Machine-learning estimates for real and hypothetical materials:

P6/mmm BaAg5(10-10) on P63/mmc Tb(0001)
functional: ML-r²SCAN+rVV10
contact potential difference Φ(BaAg5) − Φ(Tb): 0.67 eV

Fm-3m TiC(100)/P4/mcc NbTe4(100) junction
functional: ML-r²SCAN+rVV10
contact potential difference Φ(TiC) − Φ(NbTe4): -0.29 eV